# Neural-network predictions for materials that may not exist

Crystal  Space group  Functional  Remark  Result
orthorhombic potassium trichlorocadmate  Pnma  ML-hybrid DFT (HSE06)  -  electronic dielectric constant 2.93
cubic ThN(100) on tetragonal Bi2MgO6(100)  -  ML-r2SCAN+rVV10  this method failed a lab check  ideal work of separation (W_sep) 5.72 J/m^2
tetragonal Mg3Pd2Pt2  I4/mmm  ML-DFT (r2SCAN)  -  estimated bandgap energy 0.00 eV
monoclinic URb2S3  C2/m  ML-r2SCAN+rVV10  -  me* 9.2 mₑ